Formula, Symmetry, Functional, Remark, Highest Γ-point phonon frequency [cm-1]
CaMg₆Cd₅S₁₂, Cmm2, ML-r2SCAN, without LO-TO splitting, 366
BaYb₂CoO₅, Pnma, ML-r²SCAN+U, without LO-TO splitting, 613
Cu₂HgGaTeSe₃, Cm, ML-r2SCAN, without LO-TO splitting, 235
SrCu(SeO3)2, C2/c, ML-r2SCAN, without LO-TO splitting, 850